Machine-learning estimates for possibly hypothetical materials (not first-principles results):

Crystal; Space group; Case; Method; Remark; (+/0) defect level above the top of the valence band [eV]
Ag2InGaS4; I-4; Si on Ga's site; ML-r2SCAN with HSE06 band edges; further charges may be stable; 1.79
GaP; F-43m; Te on P's site; ML-DFT-r2SCAN; further charges may be stable; 2.19
SrMgSi; No. 62; interstitial Sr (Sr_{i}); ML-r2SCAN with HSE06 band edges; further charges may be stable; 0.37
C11H11NO2; No. 11; interstitial C (C_{i}); ML-DFT-HSE06; further charges may be stable; 1.43
ZnBeGe2N4; No. 82; N vacancy (V_{N}); ML-DD-RSH-CAM; further charges may be stable; 3.06
RuIn3; No. 136; Ge at the In position (Ge_{In}); ML-DFT-HSE06; further charges may be stable; 0.52
Pd3C2Se5; P-42m; interstitial H; ML-DD-RSH-CAM; further charges may be stable; 1.12
AcCl3; No. 176; H interstitial (H_{i}); ML-DD-RSH-CAM; further charges may be stable; 5.02
Li3SbO4; No. 13; Cl at the O position (Cl_{O}); ML-DFT-HSE06; further charges may be stable; 4.23
Ba3As2O6; No. 2; Cl at the O position (Cl_{O}); ML-r2SCAN with HSE06 band edges; further charges may be stable; 2.50
MgSiP2; No. 122; Sb at the Si position (Sb_{Si}); ML-DD-RSH-CAM; further charges may be stable; 1.99
BaZnGe2P4; No. 82; P vacancy (V_{P}); ML-r2SCAN with HSE06 band edges; further charges may be stable; 0.40
MnHf7O16; P1; O vacancy; ML-r2SCAN with HSE06 band edges; further charges may be stable; 2.44
Cs4Th2(As2Se6)3; No. 167; F at the Se position (F_{Se}); ML-r2SCAN+rVV10 with HSE06 band edges; further charges may be stable; 0.95
Li2SrS2; No. 164; interstitial Li (Li_{i}); ML-DFT-HSE06; further charges may be stable; 3.87
Bi2TiTeO8; No. 2; Nb at the Ti position (Nb_{Ti}); ML-DFT-HSE06; further charges may be stable; 2.91
SrAgAsO4; Cmcm; S on As's site; ML-DFT-HSE06; further charges may be stable; 3.04
K2US4; I4/mmm; Cu on K's site; ML-DFT-HSE06; further charges may be stable; 0.45
Cs2MgAlSe2S2; No. 42; Sc at the Mg position (Sc_{Mg}); ML-DFT-HSE06; further charges may be stable; 1.93
Bi3Ga5O12; No. 230; Br at the O position (Br_{O}); ML-DFT-HSE06; further charges may be stable; 3.52
In2TeO6; No. 150; Br at the O position (Br_{O}); ML-DFT-HSE06; further charges may be stable; 3.10
NASICON-type NaHf2(AsO4)3; -; N at the O position (N_{O}); ML-DFT-HSE06; further charges may be stable; 1.53
Cu2HgSiSe3S; No. 8; Mg at the Cu position (Mg_{Cu}); ML-DFT-HSE06; further charges may be stable; 1.05
Mg5ZnO6; No. 12; Al at the Mg position (Al_{Mg}); ML-DD-RSH-CAM; further charges may be stable; 7.42